Estimated by a model fitted to DFT

4H-SiC (space group P6<sub>3</sub>mc), hafnium-on-carbon substitution paired with a tellurium-on-silicon substitution | ML-HSE06 hybrid DFT (remark: shallow levels aren't counted) | transition level below conduction band (+1/0): 0.86 eV
wurtzite GaN (space group P63mc), Ba on Ga's site next to Zr on Ga's site | estimated HSE06 hybrid DFT (remark: shallow levels aren't counted) | transition level below conduction band (+1/0): 2.53 eV
m-HfO<sub>2</sub>, beryllium interstitial paired with the nitrogen interstitial | surrogate HSE06 hybrid DFT (remark: shallow levels aren't counted) | transition level above valence band (+1/-1): 3.1 eV
diamond cubic Si, substitutional calcium atom paired with a lattice vacancy | ML-estimated HSE06 hybrid DFT | binding energy (positive if they attract) (between neutral defects): 3.56 eV